Output of a DFT surrogate for possibly hypothetical materials

When Ba3SrO3 (space group R3m) is calculated with ML-DFT (r2SCAN), the ΔE_f is -2.38 eV/atom.

We ran ML-r2SCAN+rVV10 on Yb3PrS6 (space group #11) and found that its ΔE_f is -2.17 eV/atom.

When Y2Rh5SnB2 (space group P-3m1) is calculated with ML-DFT (r2SCAN), the ΔE_f is -0.82 eV/atom.

When AgMn5As2 (space group #140) is calculated with ML-r2SCAN+rVV10, the ΔE_f is -0.22 eV/atom.

When Cu5O4 (space group I41md) is calculated with ML-r2SCAN+U, the ΔE_f is -0.69 eV/atom.

We ran ML-DFT (r2SCAN) on Ca7MgNb16O32 (space group Cm) and found that its ΔE_f is -2.85 eV/atom.

When IrTiBa5O10 (space group #7) is calculated with ML-r2SCAN+rVV10, the ΔE_f is -2.71 eV/atom.

We ran ML-DFT (r2SCAN) on Ga6Mn2P (space group #35) and found that its ΔE_f is -0.13 eV/atom.

We ran ML-DFT (r2SCAN) on VRh2Ir (space group Pm) and found that its ΔE_f is -0.46 eV/atom.

When VInSiO6 (space group #7) is calculated with ML-r2SCAN+rVV10, the ΔE_f is -2.46 eV/atom.

We ran ML-HSEsol on germanium ditelluride (space group #14) and found that its ΔE_f is -0.04 eV/atom.

When Sr2Na2Te3 (space group R-3m) is calculated with ML-DFT (r2SCAN), the ΔE_f is -1.62 eV/atom.

We ran ML-r2SCAN+rVV10 on CuAl2SiTe4Se2 (space group #146) and found that its ΔE_f is -0.38 eV/atom.

When Nb3Ni42Sn9Pt4 (space group P4/mmm) is calculated with ML-DFT (r2SCAN), the ΔE_f is -0.17 eV/atom.

When SrK4F6 (space group #167) is calculated with ML-DFT (r2SCAN), the ΔE_f is -3.24 eV/atom.

When Ca4GaP6Ir8Au (space group Pca21) is calculated with ML-DFT (r2SCAN), the ΔE_f is -0.91 eV/atom.